Machine-learning estimates, not calculations

4H-SiC (P63mc), complex of a Ge atom occupying a Si site and a Nb_C substitution by ML-predicted HSE06 (remark: shallow levels aren't counted) => +1/0 thermodynamic level (from VBM) 2.5 eV
ferroelectric orthorhombic HfO2, Ta at a Hf site paired with a N_i interstitial by surrogate HSE06 => neutral-state association energy 2.54 eV